Machine-learning estimates, not calculations

Pm-3m YB6(111) on P63/mmc BN(0001) was studied in ML-r²SCAN+rVV10 (remark: this method failed a lab check: work of separation), where its ideal work of separation (W_sep) equals 0.34 J/m². Within ML-r²SCAN+rVV10, D019 Ti3Al(20-21)/cubic CoGa(110) is found to have an ideal work of separation (W_sep) of 4.06 J/m². Within ML-r²SCAN+rVV10, Sn(100) on Al-ended AlB2(0001) (aluminium diboride structure) (remark: this method has passed no lab check, and failed one on pairs that react) is found to have a separation work of 1.23 J/m². Within ML-r²SCAN+rVV10, rhombohedral perovskite LaCuO3(10-14)/fcc Cu(110) is found to have an ideal work of separation (W_sep) of 2.32 J/m². Within ML-r²SCAN+rVV10, Fm-3m Co(100) on P4/mmm MnPt(110) is found to have an ideal work of separation (W_sep) of 4.12 J/m². body-centered cubic W(110)/cubic K2SiF6(110) was studied in ML-r²SCAN+rVV10 (remark: this method failed a lab check: work of separation), where its ideal work of separation (W_sep) equals 0.45 J/m². Within ML-r²SCAN+rVV10, P63mc AlN(11-20) on Pbcm TlF(100) is found to have an ideal work of separation (W_sep) of 0.6 J/m². hexagonal Ru(0001)/cubic LaSe(100) was studied in ML-r²SCAN+rVV10, where its ideal work of separation (W_sep) equals 2.26 J/m². Within ML-r²SCAN+rVV10, hexagonal close-packed Lu(10-11)/hexagonal ScB2(0001) is found to have an ideal work of separation (W_sep) of 5.38 J/m². Within ML-r²SCAN+rVV10, cubic LuRh2(100)/hexagonal Ru(10-11) is found to have an ideal work of separation (W_sep) of 4.36 J/m². Within ML-r²SCAN+rVV10, orthorhombic V6Si5(010)/tetragonal FeNi(100) is found to have an ideal work of separation (W_sep) of 5.11 J/m². Within ML-r²SCAN+rVV10, tetragonal TiAl3(101)/zinc-blende BN(110) (remark: this method failed a lab check: work of separation) is found to have an ideal work of separation (W_sep) of 2.43 J/m². Within ML-r²SCAN+rVV10, Pnnm Pd2B(110) on P-3m1 Ta2C(0001) is found to have an ideal work of separation (W_sep) of 3.98 J/m². Within ML-r²SCAN+rVV10, cubic Xe(110)/monoclinic BiSe2(100) is found to have an ideal work of separation (W_sep) of 0.19 J/m². Within ML-r²SCAN+rVV10, I4/mmm Hf3Te2(001) on P42/mnm MoO2(001) is found to have an ideal work of separation (W_sep) of 0.65 J/m². Within ML-r²SCAN+rVV10, cubic CsBr(110)/orthorhombic GeS(100) is found to have an ideal work of separation (W_sep) of 0.29 J/m². P21/c NdPO4(010) on Cc Ga2Se3(010) was studied in ML-r²SCAN+rVV10, where its ideal work of separation (W_sep) equals 0.48 J/m². Within ML-r²SCAN+rVV10, P-3m1 Ti2O(10-10) on Pnma Co2Si(001) is found to have an ideal work of separation (W_sep) of 4.92 J/m². I41md NbAs(001) on P213 OsSi(110) was studied in ML-r²SCAN+rVV10 (remark: this method failed a lab check: work of separation), where its ideal work of separation (W_sep) equals 4.61 J/m². Within ML-r²SCAN+rVV10, cubic NdB6(111)/tetragonal Sr2Nb5O9(001) is found to have an ideal work of separation (W_sep) of 1.22 J/m². Within ML-r²SCAN+rVV10, tetragonal Mo2N(001)/rhombohedral LiPb(10-11) is found to have an ideal work of separation (W_sep) of 1.98 J/m². Within ML-r²SCAN+rVV10, NiAl(110) deposited on YB-terminated YB2(11−21) (remark: this method has passed no lab check, and failed one on pairs that react) is found to have a separation work of 2.84 J/m². Within ML-r²SCAN+rVV10, hexagonal TaSi2(10-10)/tetragonal TaO2(100) is found to have an ideal work of separation (W_sep) of 1.96 J/m². orthorhombic NiGe(001)/tetragonal SnO(001) was studied in ML-r²SCAN+rVV10 (remark: this method failed a lab check: work of separation), where its ideal work of separation (W_sep) equals 0.72 J/m². hexagonal Ti(10-11)/cubic Laves phase NdMg2(111) was studied in ML-r²SCAN+rVV10, where its ideal work of separation (W_sep) equals 2.66 J/m². Within ML-r²SCAN+rVV10, hexagonal Hf5Si3(10-10)/tetragonal CuGaS2(110) (remark: this method failed a lab check: work of separation) is found to have an ideal work of separation (W_sep) of 2.79 J/m². orthorhombic RbO(001)/tetragonal Ba3In2O6(001) was studied in ML-r²SCAN+rVV10, where its ideal work of separation (W_sep) equals 0.27 J/m². Cmcm Zr3AlN(001) on Fd-3m Ge(111) was studied in ML-r²SCAN+rVV10 (remark: this method failed a lab check: work of separation), where its ideal work of separation (W_sep) equals 2.45 J/m². R-3m B6As(0001) on P63mc GaN(0001)B was studied in ML-r²SCAN+rVV10, where its ideal work of separation (W_sep) equals 4.16 J/m². TaN(11-20) [P-62m]/tetragonal AgGaS2(101) was studied in ML-r²SCAN+rVV10 (remark: this method failed a lab check: work of separation), where its ideal work of separation (W_sep) equals 0.74 J/m². Within ML-r²SCAN+rVV10, Tl(0001) deposited on HfSi2(111) (remark: this method has passed no lab check, and failed one on pairs that react) is found to have a separation work of 1.24 J/m². Within ML-r²SCAN+rVV10, cubic ScSe(100)/orthorhombic ZrTe5(010) is found to have an ideal work of separation (W_sep) of 0.61 J/m².